ML-r2SCAN+rVV10 with HSE06 band edges gives Cmcm FeAl6(001) on Fm-3m NaCl(100), fit 2 (remark: this method failed a lab check) a p-type Schottky barrier height of 4.29 eV.